Machine-learning estimates, not calculations

cubic BAs (space group F-43m), Cu_i defect with substitutional As on the B site as its nearest neighbour by ML-HSE06 (remark: shallow levels aren't counted) => energy of the +1/0 transition above the valence band top 1.52 eV
bixbyite In2O3 (space group Ia-3), complex of Mn at a site normally held by In and the Nb_In substitutional defect at nearest-neighbour separation by ML-predicted HSE06 => complex binding energy, Mn_In(+1) + Nb_In(+2) → Mn_In–Nb_In(+3) -0.46 eV